These calculated values have been blurred a little, so none is exact

{"formula": "monoclinic ZrO2", "case": "nearest-neighbor N_O–N_O pair", "xc": "approximate DFT-HSE06", "transition level below conduction band (+2/+1) [eV]": 3.08}
{"formula": "Al2O3", "sg": "C2/m", "case": "Ni migration by the interstitial mechanism, θ-phase, charge +2, unpaired electrons: 2", "xc": "approximate DFT-r2SCAN", "migration barrier (along [0 1 0]) [eV]": 0.46}
{"formula": "diamond-cubic C", "case": "lithium hopping between interstitial positions, q=+1", "xc": "approximate DFT-HSE06", "migration barrier (in all three dimensions) [eV]": 1.73}
{"formula": "ordered Hf0.5Zr0.5O2", "sg": "Pc", "case": "nearest-neighbor Sc_Hf–H_i pair, long-range-ordered alloy", "xc": "approximate DFT-HSE06", "binding energy (positive if they attract) (Sc_Hf(-1) + H_i(-1) → Sc_Hf–H_i(-2)) [eV]": -0.15}
{"formula": "InGaZnO4", "sg": "P2/m", "case": "nearest-neighbor W_In–Zn_Ga pair, long-range-ordered alloy", "xc": "approximate DFT-HSE06", "binding energy (positive if they attract) (between neutral defects) [eV]": 2.33}
{"formula": "3C-SiC", "sg": "F-43m", "case": "Be_Si defect", "xc": "approximate DFT-HSE06", "transition level above valence band (-1/-2) [eV]": 1.8}
{"formula": "wurtzite AlN", "sg": "P63mc", "case": "C on N's site next to Sc on Al's site", "xc": "approximate DFT-HSE06", "remark": "C_N–Sc_Al(+4) may not be converged", "transition level above valence band (+4/+3) [eV]": 0.76}
{"formula": "m-HfO2", "case": "nearest-neighbor N_O–Nb_Hf pair", "xc": "approximate DFT-HSE06", "transition level above valence band (-1/-2) [eV]": 4.48}
{"formula": "wurtzite GaN", "case": "nearest-neighbor Al_Ga–C_N pair", "xc": "approximate DFT-HSE06", "transition level above valence band (0/-1) [eV]": 1.51}
{"formula": "zinc-blende GaAs", "case": "nearest-neighbor Ga_As–Te_As pair", "xc": "approximate DFT-HSE06", "binding energy (positive if they attract) (Ga_As(-1) + Te_As(+1) → Ga_As–Te_As(0)) [eV]": 0.45}